Neither calculated nor measured, every value below is a machine-learned model's estimate of what the named method would find. Some random noise has been added.

We consider NbCr₂ on Si(111) with the W interstitial at the interface (remark: an idealized interface), for which the ML-estimated DFT-r2SCAN interface segregation energy (lowest-energy interface site minus semiconductor bulk site) is -2.5 eV.
Result for the Sc₂Pt (relaxed from COD 2106085)/Si(111) interface with the Zr interstitial (remark: an idealized interface), ML-estimated DFT-r2SCAN level, interface segregation energy (referenced to the dopant inside the semiconductor, negative if the best interface site attracts it): about -0.8 eV.
According to ML-estimated DFT-r2SCAN, the bulk-to-interface segregation energy for a single Ag interstitial where ScZn meets Si(001) (remark: an idealized interface) equals about -2.5 eV.
The dopant segregation energy that ML-estimated DFT-r2SCAN assigns to C on the Ge sublattice at the interface of Zr on Ge(111) (remark: an idealized interface) is -1.49 eV.
The ML-estimated DFT-r2SCAN data give the interfacial segregation energy (energy at the preferred interface site, taking the semiconductor interior as zero) for the Ni interstitial at the Si(001) face beneath a layer of LaSn₃ (remark: an idealized interface) as about -1.5 eV.
For the Hf interstitial located at the Si(111)/ScSi boundary (remark: an idealized interface), the ML-estimated DFT-r2SCAN interfacial dopant segregation energy is about -1.9 eV.
For the Zr interstitial placed at the YS-on-Si(111) interface (remark: an idealized interface), the segregation energy per atom (most stable interface position minus a position inside the semiconductor) at the ML-estimated DFT-r2SCAN level of theory is about -2.6 eV.
We report the ML-estimated DFT-r2SCAN segregation energy per atom (most stable interface position minus a position inside the semiconductor) for an extra F atom between lattice sites at the plane of contact between Re and Si(110) (remark: an idealized interface) as -1.6 eV.
Our ML-estimated DFT-r2SCAN estimate of the dopant segregation energy (best interface site relative to the semiconductor interior, negative if the interface is preferred) for one vanadium atom in an interstitial position at the Si(111) face beneath a layer of Rh (remark: an idealized interface) is -1.6 eV.
In the case of the Si-on-Ge substitution at an interface site in the Na/Ge(110) stack (remark: an idealized interface), the segregation energy (final minus initial energy as the dopant leaves the semiconductor interior for the best interface site) from ML-estimated DFT-r2SCAN is 0.0 eV.
Property: segregation energy (best interface site versus semiconductor bulk, negative values favour pile-up); system: substitutional S on the Si site at the boundary between Si(110) and a film of Hf₅Ge₃ (remark: an idealized interface); ML-estimated DFT-r2SCAN value: -3.1 eV.
The ML-estimated DFT-r2SCAN interface segregation energy (lowest-energy interface site minus semiconductor bulk site) for an extra W atom between lattice sites at the interface of Cu on Ge(110) (remark: an idealized interface) is about -2.1 eV.
The ML-estimated DFT-r2SCAN result for the minimum segregation energy (interface minus semiconductor interior, at the most favourable site) of a substitutional C atom at the interface of Er (hcp) on SiGe(001) (remark: an idealized interface) is -1.5 eV.
For the S_Si substitutional defect located at the Si(111)/Nb₆C₅ boundary (remark: an idealized interface), the ML-estimated DFT-r2SCAN interfacial segregation energy is about -3.0 eV.
ML-estimated DFT-r2SCAN predicts the interface segregation energy for a single S interstitial at the interface between Ta₀.₉Nb₀.₁O₂.₅ and Si(001) (remark: an idealized interface; a learned potential made the glass) to be -1.2 eV.
ML-estimated DFT-r2SCAN predicts the segregation energy (minimum dopant energy over interface sites minus its energy within the semiconductor) for the Fe interstitial at the buried interface of LaOs₂-covered Si(111) (remark: an idealized interface) to be -1.9 eV.
If you need the interface segregation energy for Ta at an interstitial site at the junction of Cr₃Ge and Ge(111) (remark: an idealized interface), ML-estimated DFT-r2SCAN gives about -3.3 eV.
